Surrogate-model predictions

| compound | system | theory | remark | charge-state transition level (-3/-5) referenced to the VBM [eV] |
|---|---|---|---|---|
| baddeleyite-type HfO$_{2}$ | Ba-N pair (Ba$_\text{Hf}$–N$_\text{i}$) | estimated hybrid DFT (HSE06) | shallow levels aren't counted | 4.17 |